ML-DFT (r2SCAN) gives a neutral N vacancy in C10H20N2O6 (P21/c) (N-rich) a formation energy of 2.71 eV.
ML-DFT (r2SCAN) predicts that Co₅Mo₅Ir₃Rh₂ (Im3̄m) has a bulk modulus of 271 GPa.
ML-r²SCAN+rVV10 predicts that LiCaYBe₃N₄ (Imm2) has a predicted band gap of 1.92 eV.
ML-hybrid DFT (HSE06) predicts that Sr₅Li₃Pa₂P₈ (P6₃/mmc) has a static dielectric constant of 18.9.
ML-DFT (r2SCAN) predicts that Cs₈Li₈Mg₇NiO₁₆ (Cm) has a formation energy of -1.98 eV per atom.
ML-DD-RSH-CAM predicts that P-site O in ordered ZnSn₀.₅Si₀.₅P₂ (I4̄) (remark: further charges may be stable) has a transition level above valence band (0/-1) of 1.06 eV.
an ML model of a dielectric-dependent hybrid + SOC gives the interface of β-Al₀.₅In₀.₂₅Ga₁.₂₅O₃ with β-Al₁.₂₅In₀.₂₅Ga₀.₅O₃, (001) orientation, at the in-plane lattice constant of β-Ga₂O₃ (remark: this method failed a lab check) a hole barrier from the first layer into the second of 0.29 eV.
ML-DFT (r2SCAN) gives Na₂Tb₂MnW₆O₁₇ (R3̄) (for T = 300 K) an isotopically pure lattice thermal conductivity of 2.99 W/(m K).
ML-DFT (r2SCAN) predicts that the (011̄2) surface plane of ZrRh₄Ga₃ (R3̄m) has a work function of 4.50 eV.
ML-DFT (r2SCAN) predicts that amorphous SiO₂/HfO₂ with a mixed-oxide dipole layer (50% Rb, 50% Nb) (remark: a learned potential made the glass; this method failed a lab check; the HfO2 is largely crystalline) has a threshold shift of -1.219 V.
ML-DFT (r2SCAN) gives NaGdBr₄ (P2/c) a hole mass of 2.54 m_e.
an ML model of a learned potential predicts that germanium-arsenic-tellurium-sulfur glass (13 at.% Ge, 21 at.% As, 21 at.% Te and 45 at.% S) has a density of 3.65 g/cm³.